Estimated by a model fitted to DFT

## Ta(110) [Im$\bar{3}$m]/CaMg$_2$As$_2$(0001) [P$\bar{3}$m1] junction
ML-estimated r2SCAN+rVV10 results
remark: this method failed a lab check: work of separation
interface separation energy: 1.62 J m⁻²

## BaPd(010) [Cmcm]/NbBO$_4$(110) [I4$_1$/amd] junction
ML-estimated r2SCAN+rVV10 results
remark: this method failed a lab check: work of separation
interface separation energy: 1.07 J m⁻²

## Ir$_3$Si$_4$(100) [Pnma]/Fe$_3$Al(100) [Fm$\bar{3}$m] junction
ML-estimated r2SCAN+rVV10 results
interface separation energy: 4.24 J m⁻²

## LaPb$_3$(110) [Pm$\bar{3}$m]/PtSb(10$\bar{1}$0) [P6$_3$/mmc] junction
ML-estimated r2SCAN+rVV10 results
interface separation energy: 1.34 J m⁻²

## Ru(10$\bar{1}$0) [P6$_3$/mmc]/TiAlN$_2$(001) [P4/mmm] [rock salt (100)] junction
ML-estimated r2SCAN+rVV10 results
interface separation energy: 3.86 J m⁻²

## I4/mcm TiSb2(112) on R3m Sb2TeSe2(0001)
ML-estimated r2SCAN+rVV10 results
remark: this method failed a lab check: work of separation
interface separation energy: 0.47 J m⁻²

## Fm-3m Ni(111) on Cmc21 Si2N2O(010)
ML-estimated r2SCAN+rVV10 results
remark: this method failed a lab check: work of separation
interface separation energy: 2.31 J m⁻²

## CuInSe$_2$(110) [I$\bar{4}$2d]/GaGeTe(0001) [R$\bar{3}$m] junction
ML-estimated r2SCAN+rVV10 results
interface separation energy: 0.21 J m⁻²

## HfRu(100) [Pm$\bar{3}$m]/Ti$_3$Se$_4$(10$\bar{1}$0) [P6$_3$/m] junction
ML-estimated r2SCAN+rVV10 results
interface separation energy: 2.49 J m⁻²

## Nb$_3$Au(100) [Pm$\bar{3}$n]/Nb$_3$Al$_2$C(100) [P4$_1$32] junction
ML-estimated r2SCAN+rVV10 results
interface separation energy: 4.61 J m⁻²

## RuO$_2$(100) [P4$_2$/mnm]/ZrSiS(001) [P4/nmm] junction
ML-estimated r2SCAN+rVV10 results
interface separation energy: 1.14 J m⁻²

## MgO(100) [Fm$\bar{3}$m]/Sr$_3$P$_4$(100) [Fdd2] junction
ML-estimated r2SCAN+rVV10 results
interface separation energy: 0.36 J m⁻²

## Pt$_2$Si(101) [I4/mmm]/MgCu$_2$(100) [Fd$\bar{3}$m] junction
ML-estimated r2SCAN+rVV10 results
interface separation energy: 2.83 J m⁻²

## PaAs(100) [Fm$\bar{3}$m]/PdCoO$_2$(01$\bar{1}$5) [R$\bar{3}$m] junction
ML-estimated r2SCAN+rVV10 results
interface separation energy: 3.32 J m⁻²

## TaAs$_2$(20$\bar{1}$) [C2/m]/Os(10$\bar{1}$1) [P6$_3$/mmc] junction
ML-estimated r2SCAN+rVV10 results
interface separation energy: 3.74 J m⁻²

## TaB(010) [Cmcm]/CuAlSe$_2$(101) [I$\bar{4}$2d] junction
ML-estimated r2SCAN+rVV10 results
remark: this method failed a lab check: work of separation
interface separation energy: 2.62 J m⁻²

## MgSiAs$_2$(101) [I$\bar{4}$2d]/AgAlO$_2$(10$\bar{1}$0) [P6$_3$/mmc] junction
ML-estimated r2SCAN+rVV10 results
interface separation energy: 1.17 J m⁻²

## Ti$_2$O$_3$(11$\bar{2}$0) [R$\bar{3}$c]/Hf$_3$Ge$_2$(100) [P4/mbm] junction
ML-estimated r2SCAN+rVV10 results
interface separation energy: 2.18 J m⁻²

## KMgF$_3$(100) [Pm$\bar{3}$m]/NaLuS$_2$(10$\bar{1}$4) [R$\bar{3}$m] junction
ML-estimated r2SCAN+rVV10 results
interface separation energy: 0.84 J m⁻²

## Tc(10$\bar{1}$0) [P6$_3$/mmc]/TiGa$_3$(101) [I4/mmm] junction
ML-estimated r2SCAN+rVV10 results
interface separation energy: 3.9 J m⁻²

## Fm-3m HoS(100) on Fd-3m Si(111)
ML-estimated r2SCAN+rVV10 results
remark: this method failed a lab check: work of separation
interface separation energy: 1.64 J m⁻²

## ThN(100) [Fm$\bar{3}$m]/ZrB$_{12}$(110) [Fm$\bar{3}$m] junction
ML-estimated r2SCAN+rVV10 results
interface separation energy: 3.02 J m⁻²

## S-terminated Ti$_2$SC(0001) covered by TiN(001)
ML-estimated r2SCAN+rVV10 results
remark: this method has passed no lab check, and failed one on pairs that react
work of interfacial separation per unit area: 1.58 J m⁻²

## VSi$_2$(0001) covered by Rh(111)
ML-estimated r2SCAN+rVV10 results
remark: this method has passed no lab check, and failed one on pairs that react
work of interfacial separation per unit area: 4.84 J m⁻²